These calculated values have been blurred a little, so none is exact

When the Zn-Sn pair (Zn(In)–Sn(In)) in c-In2O3 is calculated with approximate hybrid DFT (HSE06), the association energy (neutral pair from neutral constituents, > 0 is attractive) is 2.31 eV.
When the Y-N pair (Y(Hf)–N(O)) in monoclinic HfO2 (space group P2_1/c) is calculated with approximate hybrid DFT (HSE06), the association energy ((N(O)-Y(Hf))³⁺ formed from N(O)⁴⁺ + Y(Hf)⁻, > 0 is attractive) is 0.67 eV.
When F on O's site next to Mg on Sc's site in cubic Sc2O3 (space group Ia-3) is calculated with approximate hybrid DFT (HSE06) (remark: a level of F_O–Mg_Sc(-2) may be missing), the association energy ((F(O)-Mg(Sc))²⁻ formed from F(O)⁻ + Mg(Sc)⁻, > 0 is attractive) is -0.02 eV.
When N migration by the vacancy mechanism in ZnS (space group F-43m) (zinc-blende, on S's site, paired with a vacancy of S, charge -1) is calculated with approximate hybrid DFT (HSE06) (remark: The lowest form's or the saddle's largest moves, in the smaller cell and then in HSE06, add up to over 0.8 Å, so HSE06's value is less sure), the energy barrier for three-dimensional migration is 3.35 eV.
We ran approximate hybrid DFT (HSE06) on the H-Mg pair (H(i)–Mg(Ga)) in beta-Ga2O3 and found that its association energy ((Mg(Ga)-H(i))⁰ formed from Mg(Ga)⁻ + H(i)⁺, > 0 is attractive) is 0.91 eV.
We ran approximate hybrid DFT (HSE06) on the Si-As pair (Si(i)–As(Si)) in Si and found that its association energy ((As(Si)-Si(i))⁺ formed from As(Si)⁺ + Si(i)⁰, > 0 is attractive) is 0.02 eV.
We ran approximate hybrid DFT (HSE06) on S on C's site in 4H-SiC (space group P63mc) and found that its E(+/0) - E_VBM is 2.43 eV.
We ran approximate hybrid DFT (HSE06) on the vacancy-Fe pair (V(Ga)–Fe(Ga)) in GaN and found that its association energy ((Fe(Ga)-V(Ga))³⁻ formed from Fe(Ga)⁰ + V(Ga)³⁻, > 0 is attractive) is 0 eV.
When the O-C pair (O(N)–C(Si)) in beta-Si3N4 is calculated with approximate hybrid DFT (HSE06) (remark: the host may rearrange around O_N(0)), the association energy ((C(Si)-O(N))⁰ formed from C(Si)⁰ + O(N)⁰, > 0 is attractive) is 2.54 eV.
When V(Co)-mediated Ge(Co) diffusion in fluorite-type CoSi2 is calculated with approximate DFT (r2SCAN) (remark: In r2SCAN the search met a form with two or more host atoms on other elements' sites, 1.7 eV under the path's top), the energy barrier for three-dimensional migration is 3.25 eV.
We ran approximate hybrid DFT (HSE06) on the F-Al pair (F(O)–Al(Si)) in zircon-type ZrSiO4 and found that its E(+/0) - E_VBM is 0.1 eV.
We ran approximate hybrid DFT (HSE06) on the W-Sn pair (W(In)–Sn(Ga)) in ZnGaInO4 (space group P2/m) (ordered alloy) (remark: Sn_Ga–W_In(+2) can rearrange into a lower defect) and found that its association energy (neutral pair from neutral constituents, > 0 is attractive) is -0.15 eV.
When the Si-P pair (Si(Ge)–P(Ge)) in Ge is calculated with approximate hybrid DFT (HSE06), the association energy (Fermi energy at the valence band edge, > 0 is attractive) is 0.31 eV.
We ran approximate DFT (r2SCAN) on P(i) diffusion in rhombohedral AlLaO3 (q = -1) (remark: r2SCAN's barrier changed by -0.32 eV from the smaller supercell to the larger, so it may not be converged in the cell's size) and found that its energy barrier for three-dimensional migration is 0.63 eV.
When the Mg-Mg pair (Mg(Zn)–Mg(Zn)) in ZnO is calculated with approximate hybrid DFT (HSE06), the association energy (neutral pair from neutral constituents, > 0 is attractive) is 0.11 eV.
When Cl on O's site next to Mg on Cu's site in Cu2O (space group Pn-3m) is calculated with approximate hybrid DFT (HSE06) (remark: Cl_O–Mg_Cu(0) can rearrange into a lower defect; Cl_O–Mg_Cu can rearrange into a lower defect), the acceptor ionization energy (0/-) is 1.45 eV.
When the N-N pair (N(O)–N(O)) in theta-Al2O3 is calculated with approximate hybrid DFT (HSE06), the association energy ((N(O)-N(O))⁰ formed from N(O)⁰ + N(O)⁰, > 0 is attractive) is 2.03 eV.
When the H-Na pair (H(i)–Na(Ca)) in CaF2 (space group Fm-3m) is calculated with approximate hybrid DFT (HSE06), the E(0/2-) - E_VBM is 6.38 eV.
We ran approximate hybrid DFT (HSE06) on the vacancy-F pair (V(Ti)–F(O)) in rutile (TiO2) (remark: sensitive to the host's soft mode; F_O–v_Ti(+2) can rearrange into a lower defect; the host may rearrange around F_O–v_Ti(+2); a lower state of F_O–v_Ti(+2) may be missing; F_O–v_Ti can rearrange into a lower defect; the host may rearrange around v_Ti(0)) and found that its association energy (Fermi level at the host's own trapped hole's level, > 0 is attractive) is 0.97 eV.
We ran approximate hybrid DFT (HSE06) on Ti on Al's site next to Zn on Al's site in wurtzite AlN (space group P63mc) and found that its association energy ((Ti(Al)-Zn(Al))⁰ formed from Ti(Al)⁺ + Zn(Al)⁻, > 0 is attractive) is 0.62 eV.
When Si(i) diffusion in InP (q = +2) is calculated with approximate DFT (r2SCAN), the energy barrier for three-dimensional migration is 1.43 eV.
We ran approximate hybrid DFT (HSE06) on the W-Sc pair (W(Hf)–Sc(Hf)) in ordered Hf0.5Zr0.5O2 (space group Pc) (ordered alloy) (remark: some electrons of Sc_Hf–W_Hf(-4) may be the host's own; some electrons of Sc_Hf–W_Hf(-5) may be the host's own) and found that its E(4-/5-) - E_VBM is 5.27 eV.
When He migration by the interstitial mechanism in TaN (space group P-6m2) (WC-type) is calculated with approximate DFT (r2SCAN), the energy barrier for migration along [0 0 1] is 1.15 eV.
When the vacancy-vacancy pair (V(Te)–V(Cd)) in CdTe is calculated with approximate hybrid DFT (HSE06), the association energy ((V(Cd)-V(Te))⁰ formed from V(Cd)²⁻ + V(Te)²⁺, > 0 is attractive) is 1.71 eV.